{"compound": "NaBa₃NbO₆", "space_group": "R3̄c", "system": "(112̄0) surface plane", "method": "ML-r2SCAN+rVV10", "E_vac − E_VBM [eV]": 3.46}
{"compound": "La2InYO6", "space_group": "P21/c", "method": "ML-DFT-HSE06", "estimated VBM–CBM gap [eV]": 5.78}
{"compound": "MgPH", "space_group": "P4/nmm", "method": "ML-DFT-r2SCAN", "effective mass of holes [mₑ]": 0.63}
{"compound": "ScPtSb", "space_group": "F4̄3m", "system": "O at the Sb position, at the allowed chemical potentials that minimize its formation energy", "method": "ML-r2SCAN with HSE06 band edges", "remark": "further charges may be stable", "defect formation energy at mid-gap [eV]": 4.56}
{"compound": "GaAs(001)–Hf interface", "method": "ML-DFT-r2SCAN", "specific interface energy γ_i [J m⁻²]": -0.71}
{"compound": "InAs(001)–VRh interface", "method": "ML-DFT-r2SCAN", "specific interface energy γ_i [J m⁻²]": 0.52}
{"compound": "bilayer SiAs₂Te₄", "method": "ML-r2SCAN+rVV10", "remark": "this method failed a lab check", "work of adhesion [J m⁻²]": 0.341}
{"compound": "Pt₄GeP₃", "space_group": "Pm", "method": "ML-DFT-r2SCAN", "plasma energy ħω_p [eV]": 3.59}